| crystal | space group | system | theory | result |
|---|---|---|---|---|
| Nb3I7Br | #8 | - | ML-r2SCAN+rVV10 shifted to the HSE06 gap | estimated onset–gap separation (E_onset − E_gap) 0.10 eV |
| SrZnGaBF13 | Pc | - | ML-r2SCAN + spin-orbit coupling | spin splitting ΔE_VB 0.2 meV |
| Sc2Ni12As7 | #174 | - | ML-r²SCAN | Fermi-level density of states 0.52 per eV per atom |
| Si12H20F2GeN2O2 | #15 | - | ML-r2SCAN + spin-orbit coupling | valence-band spin-splitting coefficient α 0.000 eV Å |
| C11H10ClN3O | P-1 | - | ML-r2SCAN + spin-orbit coupling | SOC-induced spin-splitting parameter α (conduction band) 0.000 eV Å |
| CrTiNbO6 | #113 | - | ML-r²SCAN | ionic dielectric constant 75 |
| YTa6Se8 | #148 | neutral missing tantalum atom (VTa), in the tantalum-rich limit | ML-r2SCAN+rVV10 | variation of the total magnetic moment 0.0 μ_B |
| Zn2InSb3Se8 | R-3m | - | ML-r2SCAN shifted to the HSE06 gap | long-wavelength index of refraction 3.5 |
| BaPd2ZnSn | #129 | - | ML-r²SCAN | electronic DOS g(E_F) 0.53 per eV per atom |
| CaHf4N6 | #63 | - | ML-r²SCAN | energy offset between the first and second valence bands 0.00 eV |
| magnesium orthovanadate | #64 | - | ML-r²SCAN | estimated hydrostatic deformation potential of the lowest direct gap (dE/d ln V) -0.9 eV |
| CsAuSiSe3 | C2/m | - | ML-r2SCAN+rVV10 | electron effective mass for density of states calculations 0.8 m₀ |